Surrogate-model predictions for known or invented materials (not simulated directly).

compound & space group & theory & result \\
\hline
AuVPoO6 & P-31c & ML-HSE06 & high-frequency dielectric constant 11 \\
Mg$_3$W$_6$O$_{11}$ & P$\bar{4}$3m & ML-r2SCAN & high-frequency dielectric constant ε$_∞$ (r2SCAN) 6.5 \\
BeZnTe$_2$ & P$\bar{4}$m2 & ML-HSE06 & high-frequency dielectric constant 7.1 \\
K$_3$LiCu$_4$O$_6$ & P1 & ML-r2SCAN & high-frequency dielectric constant 4.4 \\
BaMnTaN$_3$ & P2$_1$/c & ML-r2SCAN & high-frequency dielectric constant ε$_∞$ (r2SCAN) 6.9 \\
MgSc$_2$HfS$_6$ & R3 & ML-r2SCAN & high-frequency dielectric constant 7.1 \\
SrP$_2$O$_4$ & Pmmn & ML-r²SCAN+U and HSE06 & high-frequency dielectric constant 2.9 \\
MnFe$_4$H$_{16}$C$_4$N$_6$O$_8$ & Pmm2 & ML-r2SCAN & high-frequency dielectric constant ε$_∞$ (r2SCAN) 3.4 \\
Ba$_8$CaCdSc$_2$Ru$_2$Mo$_2$O$_{24}$ & Pmm2 & ML-r²SCAN+U and HSE06 & high-frequency dielectric constant 5.0 \\
K$_2$SeO$_3$ & P2$_1$/c & ML-r2SCAN & high-frequency dielectric constant ε$_∞$ (r2SCAN) 2.6 \\
Li2MnSiS4 & Pna21 & ML-r2SCAN & high-frequency dielectric constant ε$_∞$ (r2SCAN) 4.3 \\
Au$_2$BiS$_2$ & C2/m & ML-HSE06 & high-frequency dielectric constant 9 \\